A fitted model's guesses (not calculations).

* trigonal Rb3ReO5 in P-3: ML-r²SCAN high-frequency dielectric constant ε_∞ (r2SCAN) 2.8
* monoclinic La2IrO5 in P21/c: ML-r²SCAN high-frequency dielectric constant ε_∞ (r2SCAN) 7.5
* monoclinic CuMgP4O12 in C2/c: ML-r²SCAN high-frequency dielectric constant ε_∞ (r2SCAN) 2.7
* triclinic CsRb2La7Br24 in P-1: ML-HSE06 clamped-ion dielectric permittivity ε(∞) 3.5
* monoclinic Sn2Sb2Te2Se3 in C2/c: ML-r²SCAN high-frequency dielectric constant ε_∞ (r2SCAN) 30
* monoclinic Sr6Ga2O8(NH2)F in C2: ML-r²SCAN high-frequency dielectric constant ε_∞ (r2SCAN) 3.3
* triclinic Li3AlY4O9 in P-1: ML-r²SCAN clamped-ion dielectric permittivity ε(∞) 3.5
* monoclinic CaSiO3 in C2/c: ML-r²SCAN high-frequency dielectric constant ε_∞ (r2SCAN) 2.7